Estimates, from a fitted model

The ML-estimated formation enthalpy of IF3 is -1.37 eV/atom at ambient temperature.
The ML-estimated formation enthalpy of Li0.09Ni2.91N1.08 is -0.11 eV/atom at ambient temperature.
The ML-estimated formation enthalpy of C6Cl4F2 is -0.33 eV/atom at ambient temperature.
The ML-estimated formation enthalpy of F15Ge3LiMg is -3.10 eV/atom at ambient temperature.
The ML-estimated formation enthalpy of Ge3As5 is -0.09 eV/atom at ambient temperature.
The ML-estimated formation enthalpy of MgH2TeO5 is -1.64 eV/atom at ambient temperature.
The ML-estimated formation enthalpy of RhPrBa3O6 is -2.76 eV/atom at ambient temperature.
The ML-estimated formation enthalpy of Cu3SbH20C8O5 is -0.26 eV/atom at ambient temperature.
The ML-estimated formation enthalpy of Au3Ir2 is 0.21 eV/atom at ambient temperature.
The ML-estimated formation enthalpy of IrSn2Tl8S10 is -0.42 eV/atom at ambient temperature.
The ML-estimated formation enthalpy of CrMn2Zr2F15 is -3.54 eV/atom at ambient temperature.